BaNiO3 (space group R-3m) by ML-r2SCAN+U -> hole effective mass 3.5 m_e
P63/mmc Nd(0001) on I4122 CdAs2(100) by ML-r2SCAN+rVV10 with HSE06 band edges (remark: this method failed a lab check; 4f levels left out) -> n-type Schottky barrier height 0.02 eV
(100) Cu4 Ga1 Nb1 O8 surface (space group #14), from the bulk band edges by ML-r2SCAN -> ionisation energy 5.84 eV
P63/mmc Cd (10-11) on R-3 Ba2BiSbO6 (10-11) by ML-r2SCAN+rVV10 with HSE06 band edges (remark: this method failed a lab check) -> n-type Schottky barrier height 1.08 eV
Sr3GeP3 (space group P21/c) by ML-r2SCAN+rVV10 -> rigidity modulus 31.8 GPa
Ni6GeO8 (space group Fm-3m), (111) surface by ML-r2SCAN+U+rVV10 -> ionisation energy 5.12 eV
bilayer FeCl2 by ML-r2SCAN+rVV10 (remark: this method failed a lab check) -> separation energy per unit area 0.207 J m⁻²
Na2Ni(SeO4)2·2H2O (space group P-1) by ML-r2SCAN+U and HSE06 -> high-frequency dielectric constant ε∞ 2.67
amorphous 47.3TiO2-19.8Sc2O3-17.6Nb2O5-15.3Ta2O5 (mol%) by ML-r2SCAN (remark: a learned potential made the glass) -> DC dielectric constant 23.7
Fe (100)/monolayer h-BN contact by ML-r2SCAN+rVV10 -> Wad (unrelaxed) 0.75 J m⁻²
ordered Mg0.5Zn0.5Te (space group #122), point defect Li(Mg) by ML-HSE06 (remark: further charges may be stable) -> trap level Et − Ev (−1/0) 0.21 eV
amorphous 28.2Y2O3-39.7SiO2-32.1ZrO2 (mol%) by ML-r2SCAN+rVV10 (remark: a learned potential made the glass) -> volumetric mass density 4.49 g/cm3